Surrogate-model predictions for known or invented materials (not first-principles results):

formula	symmetry	functional	result
LaBiB2Se5	Cm	ML-r2SCAN	m_h* 0.97 m_0
CrLaO4F	C2/m, no. 12	ML-r2SCAN	m_h* 6.3 m_0
C23H19N3S2	C2, no. 5	ML-r2SCAN+rVV10	m_h* 9.6 m_0
PbCa2SrSe4	P2/m, no. 10	ML-r2SCAN+rVV10	m_h* 0.69 m_0
CuP12H14C6N8	R-3c	an ML model of a calculation of effective masses (r2SCAN on HSE06's structure, without spin-orbit coupling)	average effective mass of holes 6.6 m_0
Cr2In3Y3O12	P2_1/m, no. 11	ML-r2SCAN+U	m_h* 6.0 m_0
Sc2I2Cl	C2/m, no. 12	ML-r2SCAN+rVV10	m_h* 5.2 m_0
KBaYB2O6	R3m, no. 160	ML-r2SCAN	m_h* 1.84 m_0
V2NaPO8	P-3, no. 147	ML-r2SCAN	m_h* 4.1 m_0
InAgI4	I-4, no. 82	ML-r2SCAN+rVV10	m_h* 1.38 m_0
K2ZrP2O8	P-3m1, no. 164	ML-r2SCAN	m_h* 4.9 m_0
Rb2Mo3O12Se	P6_3, no. 173	ML-r2SCAN	m_h* 10.8 m_0
CoCaF5	P2_12_12_1, no. 19	ML-r2SCAN	m_h* 28.0 m_0
ZrH2Te	R3m	ML-r2SCAN	m_h* 0.260 m_0
BeMgTe2	Pmn2_1, no. 31	ML-r2SCAN+rVV10	m_h* 0.57 m_0
ZrRaH6	P2/c, no. 13	ML-r2SCAN	m_h* 0.90 m_0
double perovskite OsSm2LiO6	-	ML-r2SCAN	m_h* 4.2 m_0
Na2HfSn3PtO10	Pm	ML-r2SCAN	m_h* 3.16 m_0
C17H12N2O4	P-1, no. 2	ML-r2SCAN+rVV10	m_h* 8.6 m_0
CrY2Rb3S6	Pca2_1, no. 29	ML-r2SCAN	m_h* 2.84 m_0
C8H18O2S	Pm, no. 6	ML-r2SCAN+rVV10	m_h* 8.7 m_0
TaTl3Sb3Cl23	Fdd2	ML-r2SCAN+rVV10	m_h* 7.3 m_0
Cs3AlS3	P21/c	ML-r2SCAN+rVV10	m_h* 10.6 m_0
Zr6B3As3H28C3	P1, no. 1	ML-r2SCAN+rVV10	m_h* 2.57 m_0
CeTlLiBr6	P-31c, no. 163	ML-r2SCAN+rVV10	m_h* 1.14 m_0
NaZn(OH)3·3H2O	P-1	ML-r2SCAN+rVV10	m_h* 14.1 m_0
CdLa2O4	R3m, no. 160	ML-r2SCAN	m_h* 3.6 m_0
SnTiS3	P3, no. 143	ML-r2SCAN	m_h* 0.54 m_0
C11H18Y2O3S2	P-1, no. 2	ML-r2SCAN+rVV10	m_h* 5.7 m_0
Li3Lu(PO4)2	P-3	ML-r2SCAN	m_h* 7.1 m_0
CsLa2C6O6N6Cl	P63/m	ML-r2SCAN	m_h* 6.4 m_0
C11H14ClN3O	P2_1, no. 4	ML-r2SCAN+rVV10	m_h* 9.0 m_0